Neural-network predictions for materials that may not exist:

monolayer PdS2 on WSi2(110)
functional: ML-r2SCAN+rVV10 with HSE06 band edges
remark: this method failed a lab check
n-SBH: 0.72 eV

As(01-12)–1L-MoSi2N4 interface
functional: ML-r2SCAN+rVV10 with HSE06 band edges
remark: this method failed a lab check
n-SBH: 0.78 eV

TaN(100)–1L-SnSe2 interface
functional: ML-r2SCAN+rVV10 with HSE06 band edges
remark: this method failed a lab check
n-SBH: 0.06 eV

CoSi2(111)–1L-InSe interface
functional: ML-r2SCAN+rVV10 with HSE06 band edges
remark: this method failed a lab check
n-SBH: 0.74 eV

monolayer BiOI on NiSi2(111)
functional: ML-r2SCAN+rVV10 with HSE06 band edges
remark: this method failed a lab check
n-SBH: -0.25 eV

Ag(110)–1L-ZrS3 interface
functional: ML-r2SCAN+rVV10 with HSE06 band edges
remark: this method failed a lab check
n-SBH: 0.05 eV

RhTe2–1L-Bi2Te3 interface
functional: ML-r2SCAN+rVV10 with HSE06 band edges
remark: this method failed a lab check
n-SBH: -0.23 eV

1T-TaSe2–1L-SnS interface
functional: ML-r2SCAN+rVV10 with HSE06 band edges
remark: this method failed a lab check
n-SBH: 1.73 eV

TiSe2–1L-BiOCl interface
functional: ML-r2SCAN+rVV10 with HSE06 band edges
remark: this method failed a lab check
n-SBH: 0.79 eV

Ag(111)–1L-SnSe interface
functional: ML-r2SCAN+rVV10 with HSE06 band edges
remark: this method failed a lab check
n-SBH: 0.69 eV

monolayer h-BN on Ir(100)
functional: ML-r2SCAN+rVV10 with HSE06 band edges
remark: this method failed a lab check
n-SBH: 3.79 eV

Td-MoTe2–1L-ZrSe3 interface
functional: ML-r2SCAN+rVV10 with HSE06 band edges
remark: this method failed a lab check
n-SBH: 0.40 eV

monolayer Bi2Se3 on Rh(110)
functional: ML-r2SCAN+rVV10 with HSE06 band edges
remark: this method failed a lab check
n-SBH: -0.49 eV

monolayer SnO on Y(0001)
functional: ML-r2SCAN+rVV10 with HSE06 band edges
remark: this method failed a lab check
n-SBH: 1.61 eV

Nb(110)–1L-GaS interface
functional: ML-r2SCAN+rVV10 with HSE06 band edges
remark: this method failed a lab check
n-SBH: 1.51 eV

Ti(0001)–1L-WSe2 interface
functional: ML-r2SCAN+rVV10 with HSE06 band edges
remark: this method failed a lab check
n-SBH: 0.75 eV

VN(100)–1L-GaTe interface
functional: ML-r2SCAN+rVV10 with HSE06 band edges
remark: this method failed a lab check
n-SBH: 0.41 eV

Bi(01-12)–1L-Sb2Te3 interface
functional: ML-r2SCAN+rVV10 with HSE06 band edges
remark: this method failed a lab check
n-SBH: -0.15 eV

Ir(111)–1L-SnS interface
functional: ML-r2SCAN+rVV10 with HSE06 band edges
remark: this method failed a lab check
n-SBH: 0.96 eV

NbC(100)–1L-MoS2 interface
functional: ML-r2SCAN+rVV10 with HSE06 band edges
remark: this method failed a lab check
n-SBH: 0.19 eV

monolayer ZrS2 on TiS2
functional: ML-r2SCAN+rVV10 with HSE06 band edges
remark: this method failed a lab check
n-SBH: 0.86 eV

Rh(100)–1L-WS2 interface
functional: ML-r2SCAN+rVV10 with HSE06 band edges
remark: this method failed a lab check
n-SBH: 0.96 eV

Mg(0001)–1L-PbI2 interface
functional: ML-r2SCAN+rVV10 with HSE06 band edges
remark: this method failed a lab check
n-SBH: -0.28 eV

Ag(111)–1L-PdSe2 interface
functional: ML-r2SCAN+rVV10 with HSE06 band edges
remark: this method failed a lab check
n-SBH: 0.72 eV

Cu(100)–1L-ZrS3 interface
functional: ML-r2SCAN+rVV10 with HSE06 band edges
remark: this method failed a lab check
n-SBH: 0.25 eV

monolayer SnS2 on Td-WTe2
functional: ML-r2SCAN+rVV10 with HSE06 band edges
remark: this method failed a lab check
n-SBH: 0.26 eV

NiSi2(111)–1L-PdS2 interface
functional: ML-r2SCAN+rVV10 with HSE06 band edges
remark: this method failed a lab check
n-SBH: 0.69 eV

monolayer arsenene on CoSi2(111)
functional: ML-r2SCAN+rVV10 with HSE06 band edges
remark: this method failed a lab check
n-SBH: 0.83 eV

PdBi2–1L-PtTe2 interface
functional: ML-r2SCAN+rVV10 with HSE06 band edges
remark: this method failed a lab check
n-SBH: 0.54 eV

Ta(110)–1L-GaTe interface
functional: ML-r2SCAN+rVV10 with HSE06 band edges
remark: this method failed a lab check
n-SBH: 0.71 eV

Cr(100)–1L-MoS2 interface
functional: ML-r2SCAN+rVV10 with HSE06 band edges
remark: this method failed a lab check
n-SBH: 0.99 eV

Hf(0001)–1L-MoS2 interface
functional: ML-r2SCAN+rVV10 with HSE06 band edges
remark: this method failed a lab check
n-SBH: 0.88 eV